ML estimates for real and hypothetical materials:

When Y2MnZnS6 (P21/c, #14) is calculated with ML-r2SCAN+U, the incompressibility is 84 GPa.

When orthorhombic perovskite SrOsO3 is calculated with ML-r2SCAN, the incompressibility is 192 GPa.

When InF3 (P6/mmm) is calculated with ML-r2SCAN+U, the incompressibility is 50.4 GPa.

We ran ML-r2SCAN+rVV10 on Nb10Al2P3S10 (P21/m) and found that its incompressibility is 114 GPa.

We ran ML-r2SCAN+U on NiAl2O4 (I41md, #109) and found that its incompressibility is 223 GPa.

We ran ML-r2SCAN on Li3ReO5 (P3121, #152) and found that its incompressibility is 51.5 GPa.

When Co13Ag3 (Pmmm, #47) is calculated with ML-r2SCAN, the incompressibility is 169 GPa.

When Ti2Pd2Sn (Cmcm) is calculated with ML-r2SCAN, the incompressibility is 143 GPa.